A machine-learned model estimated all of the following values to approximate the stated functional; they are not calculations or measurements. Some random noise has been added.

The value we adopt for the ML-r2SCAN meta-GGA relaxed work of separation of the Bi(0001)/ZrSiO4(101) (zircon structure) stack with an amount of S equivalent to 1.62 ML between the layers (remark: not checked against measurements) is about 0.62 J m-2.
Next is the Tl(0001)/NbB(111) (CrB structure) stack with 2.4 atoms of C per square nanometre between the layers (remark: not checked against measurements), where ML-r2SCAN meta-GGA puts the work of separation (relaxed, with the impurity staying on whichever surface gives the lower energy) at 1.21 J m-2.
The ML-r²SCAN+rVV10 functional places the relaxed separation work (lower of the values for leaving the impurity on the film or on the substrate) for the Pd(111)/La2O3(0001) (A-type sesquioxide structure) boundary decorated with 5.6 atoms/nm² of C (remark: this method failed a lab check: a work of adhesion's change between two substrates) at 1.58 J m-2.
For the Pd(111)/ZnWO4(010) (wolframite structure) stack with 2.9 atoms of N per square nanometre between the layers (remark: not checked against measurements), the relaxed work of separation (impurity left on the energetically preferred surface) expected from ML-r2SCAN meta-GGA is 0.3 J m-2.
